Machine-learning estimates, not calculations

Nb at a Ti site beside a Mg_Ti substitution in rutile TiO2 was studied in ML-predicted HSE06, where its binding energy (positive if they attract) (Fermi level at the host's own trapped hole's level) equals 0.14 eV.

The W_Ga substitutional defect as a nearest neighbour of Sn on the Ga sublattice in zinc-blende GaAs was studied in ML-HSE06, where its energy lowering upon pairing, Sn_Ga(+1) + W_Ga(-1) → Sn_Ga–W_Ga(0) equals 0.31 eV.